{"formula": "Er₃Si₅/α-Ga₂O₃(0001) interface", "xc": "ML-DFT-r2SCAN", "interfacial energy per unit area (γ_int) [J m-2]": -4.42}
{"formula": "Sn₃PdRh₂Ca₃", "sg": "P6̄2m", "xc": "ML-DFT-r2SCAN", "formation energy per atom [eV per atom]": -0.72}
{"formula": "P4/mbm V3B2(100) on P42/mnm RuO2(110)", "xc": "ML-r²SCAN+rVV10", "remark": "this method failed a lab check", "interfacial work of separation [J m-2]": 5.27}
{"formula": "Be₄RuFe₅Si₆", "sg": "I4/mmm", "xc": "ML-DFT-r2SCAN", "formation energy per atom [eV per atom]": -0.31}